Calculated results with some random noise added

approximate HSE06 predicts that the nearest-neighbour pair of Ca on the Zr sublattice and Ti occupying one Zr site in baddeleyite (ZrO2) has a ε(-2/-3) above the valence band maximum of 3.85 eV.